Estimates from a network trained on simulations for materials that may not exist (not simulated directly)

compound	space group	functional	remark	estimated E_gap [eV]
Co₃GaO₆	Cmc2₁, #36	ML-GW (G0W0 from r2SCAN)	-	1.71
CdZr(BO₃)₂	Imm2, #44	ML-evGW0	-	6.21
SrTe₂F₁₀	C2/c, #15	ML-HSE06+D3	-	6.67
Rb₄Na₂Hf₃Br₁₈	C2, #5	ML-HSE06	-	4.36
CdB₂O₂(OH)₄	C2/c, #15	ML-HSE06	-	5.94
Hg₃As₄O₁₂Cl₂	P1̄, #2	ML-HSE06	-	2.91
Cd3O2Se	Cc	ML-GW (G0W0 from r2SCAN)	-	0.78
BeIn₂SnN₄	Pmn2₁, #31	ML-DD-r2SCANH with spin-orbit coupling	-	1.74
HgBe₂Se₃	Fdd2, #43	ML-HSE06	-	2.58
CsNaLiAlO₃	Cc, #9	ML-PBE0	-	5.87
NaGdDyTa₃Se₈	C2, #5	ML-HSEsol	4f levels left out	1.09
ErMoO₄Cl	C2/m, #12	ML-HSE06	4f levels left out	3.76